Estimates, from a fitted model

# ML-estimated room-temperature resistivity [μΩ·cm]; ML-estimated average volume per atom [Å³]; ML-estimated Debye temperature [kelvins]; ML-estimated bulk modulus B [gigapascals]
Co9HoSi4 (I4/mcm) is 114 12.3 460 183
PdMn2 is 26.2 14.8 340 108
ScBe6Sn6 is 42.6 17.4 360 78
SnPr is 69 30 230 62
Hf5CSn3 is 106 19.3 270 136
Co3Te2 is 191 17.3 240 62
Co4Al43Yb6 is 33.3 17.4 410 87
PSn3 (Pm-3m) is 38.3 25 200 52
Y24Ge136 is 48.3 20 330 76
Ga2InLu is 16.6 20 210 73
Mn3Au is 58 15.1 290 88
Ti4FeN3 is 95 10.7 660 233
Nb2SiC is 35.0 13.6 510 214
YNi2B2N is 41.1 10.7 510 197
PrNbGe3 is 104 19.6 320 108
Fe2CrTe is 294 14.7 270 95